Estimates for ideal, clean interfaces

Q: What does ML-predicted r²SCAN+rVV10 give for P-4m2 InGaSb<sub>2</sub>(001) [zincblende (100)] on top of Fm-3m AgCl(100)?
A: The work of separation is 0.7 J/m².

Task: estimate the ML-predicted r²SCAN+rVV10 result for Pm-3m PrHg(110) on top of Cmcm CaTi<sub>2</sub>O<sub>4</sub>(001).
Answer: work of separation 1.7 J/m²

Q: What does ML-predicted r²SCAN+rVV10 give for Pm-3m RuAl(110) on top of I-42d CdSnAs<sub>2</sub>(110) (remark: this method failed a lab check: work of separation)?
A: The work of separation is 2.5 J/m².

Task: estimate the ML-predicted r²SCAN+rVV10 result for P6<sub>3</sub>/mmc Ti<sub>2</sub>AlC(0001) on top of P6<sub>3</sub>/mmc VP(10-10).
Answer: work of separation 3.8 J/m²

Task: estimate the ML-predicted r²SCAN+rVV10 result for Pm-3m HoTl(100) on top of R-3m Bi(01-12).
Answer: work of separation 1.9 J/m²

Q: What does ML-predicted r²SCAN+rVV10 give for P4/nmm Ta<sub>2</sub>Se(001) on top of P4/nmm Ba<sub>2</sub>OTe(001) (remark: this method failed a lab check: work of separation)?
A: The work of separation is 0.4 J/m².

Q: What does ML-predicted r²SCAN+rVV10 give for P-3m1 Co<sub>2</sub>AlSi<sub>2</sub>(0001) on top of F-43m GaP(111)B (remark: this method failed a lab check: work of separation)?
A: The work of separation is 1.9 J/m².

Task: estimate the ML-predicted r²SCAN+rVV10 result for P-42<sub>1</sub>c Pd<sub>4</sub>S(100) on top of R-3m RbTbSe<sub>2</sub>(10-14) (remark: this method failed a lab check: work of separation).
Answer: work of separation 1.3 J/m²

Task: estimate the ML-predicted r²SCAN+rVV10 result for Fm-3m Co<sub>2</sub>MnGa(100) on top of Fm-3m SnF<sub>3</sub>(100) (remark: this method failed a lab check: work of separation).
Answer: work of separation 1.3 J/m²

Task: estimate the ML-predicted r²SCAN+rVV10 result for P6<sub>3</sub>/mmc AgCoO<sub>2</sub>(10-10) on top of I-4 ZnGa<sub>2</sub>Te<sub>4</sub>(100).
Answer: work of separation 0.9 J/m²

Task: estimate the ML-predicted r²SCAN+rVV10 result for Pm-3m TiIr<sub>3</sub>(110) on top of Pnma CaSnO<sub>3</sub>(010) (remark: this method failed a lab check: work of separation).
Answer: work of separation 2.9 J/m²

Task: estimate the ML-predicted r²SCAN+rVV10 result for Pm-3m Ba<sub>3</sub>SnO(110) on top of Fd-3m CoAl<sub>2</sub>O<sub>4</sub>(110) (remark: this method failed a lab check: work of separation).
Answer: work of separation 1.6 J/m²

Q: What does ML-predicted r²SCAN+rVV10 give for Fm-3m Ir(111) on top of Fm-3m KI(110) (remark: this method failed a lab check: work of separation)?
A: The work of separation is 0.7 J/m².

Q: What does ML-predicted r²SCAN+rVV10 give for Fm-3m CdO(100) on P-3m1 CaMg2Sb2(0001)?
A: The work of separation is 1.1 J/m².

Task: estimate the ML-predicted r²SCAN+rVV10 result for Cmcm Zr<sub>3</sub>AlN(001) on top of P6<sub>3</sub>/mmc Co(0001).
Answer: work of separation 3.8 J/m²

Q: What does ML-predicted r²SCAN+rVV10 give for Fm-3m InTe(100) on top of Fd-3m Ge(100) (remark: this method failed a lab check: work of separation)?
A: The work of separation is 1 J/m².

Task: estimate the ML-predicted r²SCAN+rVV10 result for Cmcm NaAlF4(010) on R-3m RbDyO2(10-14).
Answer: work of separation 0.7 J/m²

Task: estimate the ML-predicted r²SCAN+rVV10 result for R-3m AgInO<sub>2</sub>(01-12) on top of P2<sub>1</sub>/c Ba<sub>3</sub>P<sub>14</sub>(010).
Answer: work of separation 0.9 J/m²

Q: What does ML-predicted r²SCAN+rVV10 give for Pm-3m Ti<sub>3</sub>AlC(100) on top of Pm-3m BaMoO<sub>3</sub>(100)?
A: The work of separation is 4.8 J/m².

Task: estimate the ML-predicted r²SCAN+rVV10 result for P6<sub>3</sub>/mmc Re(10-10) on top of P4mm PbTiO<sub>3</sub>(100) (remark: this method failed a lab check: work of separation).
Answer: work of separation 2 J/m²

Task: estimate the ML-predicted r²SCAN+rVV10 result for Fm-3m Li<sub>3</sub>Sb(100) on top of Pm-3m Na<sub>3</sub>OCl(100).
Answer: work of separation 1.3 J/m²

Q: What does ML-predicted r²SCAN+rVV10 give for P6/mmm LaZn<sub>5</sub>(11-21) on top of P4<sub>2</sub>/mnm TaO<sub>2</sub>(100)?
A: The work of separation is 1.1 J/m².

Task: estimate the ML-predicted r²SCAN+rVV10 result for Im-3m Cr(100) on Fm-3m ScS(100).
Answer: work of separation 1.5 J/m²

Q: What does ML-predicted r²SCAN+rVV10 give for Pnma PdGe(111) on top of I4/m Ti<sub>5</sub>Se<sub>4</sub>(110)?
A: The work of separation is 1.5 J/m².

Task: estimate the ML-predicted r²SCAN+rVV10 result for Im-3m Mo(110) on top of Pa-3 PdSb<sub>2</sub>(110).
Answer: work of separation 3.3 J/m²

Task: estimate the ML-predicted r²SCAN+rVV10 result for P4/mbm V<sub>3</sub>B<sub>2</sub>(201) on top of Fm-3m LiBr(100) (remark: this method failed a lab check: work of separation).
Answer: work of separation 0.7 J/m²

Task: estimate the ML-predicted r²SCAN+rVV10 result for Pm-3m NdHg(110) on Fm-3m Pd(110).
Answer: work of separation 4 J/m²

Task: estimate the ML-predicted r²SCAN+rVV10 result for P3121 GeO2(10-10) on P-3m1 MgAl2C2(0001).
Answer: work of separation 2.5 J/m²

Task: estimate the ML-predicted r²SCAN+rVV10 result for In(101) on CaMoO4(001) (scheelite structure) (remark: this method failed a lab check: a work of adhesion's change between two substrates).
Answer: work of separation 0.4 J/m²

Task: estimate the ML-predicted r²SCAN+rVV10 result for Cmce CoGe<sub>2</sub>(110) on top of Fm-3m GeTe(110) (remark: this method failed a lab check: work of separation).
Answer: work of separation 1.5 J/m²

Q: What does ML-predicted r²SCAN+rVV10 give for Fm-3m TiN(100) on top of Pnnm PtGe<sub>2</sub>(010)?
A: The work of separation is 1.4 J/m².

Q: What does ML-predicted r²SCAN+rVV10 give for Pm-3m NiAl(110) on top of P6<sub>3</sub>/mmc Mo<sub>2</sub>GaC(0001)?
A: The work of separation is 4.5 J/m².